Machine-learning estimates, not calculations

ML-estimated HSE06 hybrid DFT predicts that a N–B defect pair (Nᵢ–B(Hf)) in monoclinic hafnium oxide [P2₁/c] (remark: shallow levels aren't counted) has an E_c − ε(+2/+1) of 4.02 eV.
surrogate HSE06 hybrid DFT predicts that a Zr–Se defect pair (Zr(Al)–Se(N)) in wurtzite aluminum nitride (remark: shallow levels aren't counted) has an E_c − ε(0/-1) of 0.19 eV.